PdY on a-Al2O3 | ML-r2SCAN (remark: a learned potential made the glass) | work per unit area to separate the interface without relaxation: 2.7 J m-2
CsSmSiS4 [P212121], C on S's site | ML-DD-RSH-CAM (remark: further charges may be stable; 4f levels left out) | transition level ε(0/-) measured from the VBM: 2.8 eV
amorphous Zr–Mg–O–N (27.6 at.% Zr, 15.5 at.% Mg, 29.6 at.% O and 27.3 at.% N) | ML-r2SCAN+rVV10 (remark: a learned potential made the glass) | modulus of elasticity in tension: 139 GPa
ordered Sr0.5Ca0.5CO3 [R-3] | ML-r2SCAN | ε_elec from r2SCAN: 2.6
amorphous Ti0.6Hf0.4O2 on monolayer MoTe2 | ML-r2SCAN with hybrid band edges (remark: a learned potential made the glass; this method failed a lab check) | electron barrier height: 0.4 eV
H2 O6 Se1 Zr2 [C2/c], T = 300 K | ML-r2SCAN+U | κL (isotopically pure): 3 W/mK
Pd1 Sn3 Y1 [I4mm], (103) slab | ML-r2SCAN | surface formation energy: 0.5 J m-2
amorphous Hf–Al–Sr–Si–O (19.3 at.% Hf, 9.5 at.% Al, 4.4 at.% Sr, 3.3 at.% Si and 63.6 at.% O) | ML-r2SCAN with HSE06's shift (remark: a learned potential made the glass; this method failed a lab check) | predicted band gap energy by the Tauc method: 5.7 eV